Approximate values: calculated results with some random noise added.

Method: approximate r2SCAN+rVV10 with HSE06 band edges; property: conduction band step from Sr2Ge to Zn2V2O7; structure: C2/m Zn2V2O7(021) on Pnma Sr2Ge(001); value: about -0.04 eV.
Our approximate HSE06 estimate of the pair binding energy (positive = bound) for neutral pair from neutral constituents for indium-site magnesium complexed with phosphorus-site nitrogen in zinc-blende InP is 0.73 eV.
The approximate r2SCAN (Ansatz, unrelaxed) result for the segregation energy relative to the bulk of the As-doped a-Ti0.33Si0.67/Si contact (sample 2, dopant on Si site 1 in plane 1, with 4 Si neighbors) is -0.95 eV.
The entry for Ge on (110) Si with Te substitution for either Ge or Si at the interface (sheet concentration of 1.59×10¹⁴ atoms/cm²) records the approximate r2SCAN dopant energy on the Si lattice site in the second Si atomic layer from the interface, relative to the primary interface site as about 0.25 eV.
For reference, the approximate HSE06 metastable trap depth E_c − E_t (0/+) for oxygen-site carbon complexed with oxygen-site sulfur in monoclinic Ga2O3 is about 2.01 eV.
Here the ΔΦ_Bn for the P-doped a-Pt0.50Si0.50/Si contact (sample 1, dopant on Si site 1 in plane 1, with 4 Si neighbors) is given by approximate HSE06 + spin-orbit coupling as -0.3 eV.
The predicted band offset shift (Si0.75Ge0.25 − Si) for O as an interstitial at the interface of Si0.75Ge0.25 on Si(110) (0.6×10¹⁴ per cm²) (remark: the alloy is an ordered stand-in), using approximate r2SCAN, is 0.00 eV.
For the trap level E_t − E_v (−/0) of aluminum-site calcium in corundum (Al2O3), approximate HSE06 yields 0.9 eV.
What does approximate r2SCAN give for the impurity energy in bulk GaP relative to bulk silicon of an interstitial Na atom at the GaP-on-Si(001) interface (sheet concentration of 1.69×10¹⁴ atoms/cm²)? 0.26 eV.
Our approximate r2SCAN+rVV10 with HSE06 band edges estimate of the conduction band step from Ta2O5 to Ca2SiO4 for Pnma Ca2SiO4(010) on C2/c Ta2O5(100) is 1.22 eV.
Note that the approximate r2SCAN work of separation W_sep without relaxation for Pt3W on amorphous HfO2 (remark: a learned potential made the glass) is 1.90 J m-2.
Note that the approximate r2SCAN+rVV10 with HSE06 band edges valence band step from RbSmO2 to LaP for LaP(100) (Fm-3m) on RbSmO2(0001) (R-3m) (remark: 4f levels left out) is -0.1 eV.
Note on Cl on O's site next to Zn on Ga's site in β-Ga2O3 (C2/m): pair binding energy (positive = bound) for Cl(O)^{+} + Zn(Ga)^{+} ⇌ (Cl(O)–Zn(Ga))^{2+} with approximate PBE0 is about 0.4 eV.
When copper-vacancy-assisted migration of copper-site silicon in Cu (Fm-3m, fcc) is treated with approximate r2SCAN, the diffusivity activation energy E_A is about 1.5 eV.
For gallium-site manganese complexed with hydrogen in an interstitial position in wurtzite GaN, the pair binding energy (positive = bound) for Mn(Ga)^{+} + H(i)^{+} ⇌ (Mn(Ga)–H(i))^{2+} at the approximate r2SCAN level of theory is 0.00 eV.
